Approximate values from a learned model for possibly hypothetical materials (not simulated directly)

At the ML-DFT (r2SCAN) level, Cr₃Rh₄Ge₂As₂ (space group Immm, orthorhombic) shows a formation enthalpy of -0.4 eV/atom.